Estimates from a network trained on simulations for real and hypothetical materials (not simulated directly)

MgTiN2 [I-42d, #122]
functional: ML-DFT-r2SCAN
remark: without LO-TO splitting
maximum zone-center phonon frequency (no LO-TO splitting): 759 cm⁻¹

Ga3Bi7O15 [Cmcm, #63]
functional: ML-r²SCANh
estimated energy band gap: 3.4 eV

Zn(0001) [P6_3/mmc] deposited on Ti2GaC(0001) [P6_3/mmc]
functional: ML-r²SCAN+rVV10
remark: this method failed a lab check
work of separation W_sep: 3.5 J/m2

InAs0.875Sb0.125/Al0.625Ga0.375P0.5Sb0.5 heterostructure, coherently strained to (001)-oriented Al0.625Ga0.375As0.1875Sb0.8125
functional: ML-HSE06 + SOC
remark: this method failed a lab check
conduction band discontinuity ΔEc (positive if higher in Al0.625Ga0.375P0.5Sb0.5): 0.9 eV